{"compound": "amorphous H55C20Te13Al12 (2.217 g/cc)", "method": "ML-r2SCAN+rVV10", "remark": "a learned potential made the glass", "elastic modulus [GPa]": 91}